# Surrogate-model predictions for known or invented materials (not first-principles results)

| Formula | Space group | Theory | Young's modulus [GPa] |
|---|---|---|---|
| orthorhombic Rh2GaSn3 | Cmmm | ML-DFT (r2SCAN) | 127 |